Machine-learning estimates, not calculations

crystal  space group  system  functional  result
3C-SiC  F-43m  interstitial Ni and Sb occupying one Si site on neighbouring sites  ML-predicted HSE06  binding energy (positive if they attract) (Sb_Si(+1) + Ni_i(+1) → Sb_Si–Ni_i(+2)) -0.53 eV
beta-Ga2O3  C2/m  La substituting for Ga adjacent to the Al-on-Ga substitution  ML-HSE06  binding energy of the +1 complex 0.11 eV
HfZrO4  Pc  single Y atom replacing Zr as a nearest neighbour of the Zr-on-Hf substitution, an ordered alloy  ML-HSE06  energy gain upon Y_Zr(-1) + Zr_Hf(-2) → Y_Zr–Zr_Hf(-3) -0.15 eV
monoclinic HfO2  P21/c  complex of Mg in place of one Hf atom and interstitial Be  ML-predicted HSE06  binding energy of the pair in charge state +2 0.6 eV
HfSiO4  I41/amd  Y replacing a Si atom next to a Zn atom occupying a Hf site  surrogate HSE06  charge-conserving binding energy for Y_Si(0) + Zn_Hf(0) → Y_Si–Zn_Hf(0) 1.66 eV
rutile (TiO2)  -  nearest-neighbor pair of a F_O substitution and a C atom occupying a Ti site  ML-HSE06  charge-neutral pair binding energy 0.5 eV
diamond cubic Si  -  extra, interstitial Ni atom beside a missing Si atom  ML-HSE06  charge-conserving binding energy for v_Si(0) + Ni_i(0) → v_Si–Ni_i(0) 1.33 eV
bulk hexagonal BN  -  one C atom in place of a host B atom next to the P-on-N substitution  ML-predicted HSE06  pair binding energy (C_B(+1) + P_N(0) → C_B–P_N(+1)) 1.05 eV
monoclinic ZrO2  -  nearest-neighbor pair of Fe at a Zr site and Ag substituting for Zr  estimated HSE06  charge-neutral pair binding energy 0.66 eV
α-Al2O3  -  cadmium atom occupying an aluminum site paired with a magnesium atom occupying an aluminum site  surrogate HSE06  binding energy (positive if they attract) (Cd_Al(+1) + Mg_Al(0) → Cd_Al–Mg_Al(+1)) 0.34 eV
bulk 2H-WS2  -  complex of Ba in place of one W atom and substitutional Mn on the W sublattice  ML-estimated HSE06  fixed-charge binding energy for Ba_W(0) + Mn_W(0) → Ba_W–Mn_W(0) 1.01 eV
α-quartz SiO2  P3221  Ca-on-Si substitution in the first coordination shell of one Sc atom in place of a host Si atom  ML-estimated HSE06  neutral binding energy 2.17 eV
diamond  -  single Ge atom replacing C next to a single In atom replacing C  surrogate HSE06  charge-conserving binding energy for Ge_C(0) + In_C(-1) → Ge_C–In_C(-1) -2.79 eV
In0.5Ga0.5As, with In and Ga in alternate (001) planes (the real alloy is mostly random)  -  W substituting for In beside Ca replacing an In atom  ML-estimated HSE06  complex binding energy with E_F at the valence band's top 0.71 eV
zinc-blende CdTe  -  lanthanum replacing a cadmium atom paired with yttrium replacing a cadmium atom  ML-estimated HSE06  binding energy (positive if they attract) (La_Cd(+1) + Y_Cd(+1) → La_Cd–Y_Cd(+2)) -0.24 eV
α-Ge  -  F on Ge's site next to interstitial Be  estimated HSE06  binding energy (Fermi level at the conduction band's bottom) 2.17 eV
bixbyite In2O3  -  nearest-neighbour configuration of Se at a site normally held by O and the Mg_In substitutional defect  estimated HSE06  binding energy for E_F pinned at mid-gap 1.53 eV
zinc-blende GaSb  -  complex of Cu substituting for Ga and In occupying one Ga site at nearest-neighbour separation  ML-HSE06  binding energy (positive if they attract) (Cu_Ga(0) + In_Ga(0) → Cu_Ga–In_Ga(0)) 0.05 eV
bulk 2H-MoS2  -  V_Mo defect immediately neighbouring interstitial Co  surrogate HSE06  binding energy of the pair in charge state 0 1.2 eV
cubic CaF2  -  La_Ca-Ni_Ca complex  ML-HSE06  binding energy for all-neutral constituents 3.27 eV
zinc-blende GaP  -  1NN complex of the La_Ga substitutional defect with S on the P sublattice  surrogate HSE06  defect-pair binding energy for La_Ga(0) + S_P(+1) → La_Ga–S_P(+1) 0.24 eV
B1 MgO  -  Sn on Mg's site next to Zn on Mg's site  surrogate HSE06  Fermi-level-dependent binding energy at the valence band's top -0.84 eV
wurtzite GaN  -  Ca at a Ga site next to a W_Ga substitution  estimated HSE06  defect-pair binding energy for Ca_Ga(-1) + W_Ga(+1) → Ca_Ga–W_Ga(0) 0.68 eV
zinc-blende AlAs  F-43m  In_Al-Cu_i pair  estimated HSE06  reaction energy gain for In_Al(0) + Cu_i(+1) → In_Al–Cu_i(+1) 0.09 eV